Machine-learning estimates, not calculations

Crystal, Symmetry, System, Functional, Remark, Result
alpha-Al2O3, R-3c, Be on Al's site next to Be on Al's site, ML-estimated HSE06 hybrid DFT, shallow levels aren't counted, E_CBM - E(+/0) 7.11 eV
wurtzite GaN, P63mc, P on Ga's site next to interstitial N, ML-estimated HSE06 hybrid DFT, shallow levels aren't counted, E_CBM - E(3+/2+) 2.92 eV
cuprite (red copper oxide), -, tungsten at the copper position adjacent to fluorine at the oxygen position, ML-predicted HSE06 hybrid DFT, shallow levels aren't counted, E_CBM - E(2+/+) 1.91 eV
monoclinic hafnium(IV) oxide, P21/c, phosphorus at the hafnium position adjacent to manganese at the hafnium position, surrogate HSE06 hybrid DFT, shallow levels aren't counted, E_CBM - E(0/-) 3.17 eV
beta-gallium sesquioxide, C2/m, tantalum at the gallium position adjacent to beryllium at the gallium position, ML-predicted HSE06 hybrid DFT, shallow levels aren't counted, E_CBM - E(2+/+) 3.83 eV
2H-tungsten(IV) sulfide, -, strontium at the tungsten position adjacent to nitrogen at the sulfur position, surrogate HSE06 hybrid DFT, shallow levels aren't counted, E_CBM - E(2-/3-) 0.07 eV
diamond cubic Si, Fd-3m, Br on Si's site next to Te on Si's site, estimated HSE06 hybrid DFT, shallow levels aren't counted, E_CBM - E(3+/2+) 1.13 eV
rutile TiO2, P42/mnm, La on Ti's site next to Zr on Ti's site, ML-predicted HSE06 hybrid DFT, shallow levels aren't counted, E_CBM - E(+/0) 2.98 eV
hafnon (hafnium(IV) silicate), -, scandium at the silicon position adjacent to iron at the silicon position, surrogate HSE06 hybrid DFT, shallow levels aren't counted, E_CBM - E(+/0) 6.34 eV
magnesium monoxide, Fm-3m, strontium at the magnesium position adjacent to nitrogen at the oxygen position, surrogate HSE06 hybrid DFT, shallow levels aren't counted, E_CBM - E(4+/3+) 6.53 eV
α-tin(II) oxide, P4/nmm, fluorine at the oxygen position adjacent to boron at the tin position, ML-HSE06 hybrid DFT, shallow levels aren't counted, E_CBM - E(2+/0) 0.39 eV
diamond-cubic germanium, Fd-3m, carbon at an interstitial site adjacent to a monovacancy, ML-estimated HSE06 hybrid DFT, shallow levels aren't counted, E_CBM - E(0/-) 0.43 eV
bixbyite diindium trioxide, Ia-3, manganese at the indium position adjacent to aluminum at the indium position, ML-estimated HSE06 hybrid DFT, shallow levels aren't counted, E_CBM - E(+/0) 1.07 eV
alpha-quartz silicon(IV) oxide, -, yttrium at the silicon position adjacent to calcium at the silicon position, ML-estimated HSE06 hybrid DFT, shallow levels aren't counted, E_CBM - E(0/-) 5.33 eV
4H-carborundum, -, cobalt at an interstitial site adjacent to beryllium at the carbon position, surrogate HSE06 hybrid DFT, shallow levels aren't counted, E_CBM - E(+/0) 2.33 eV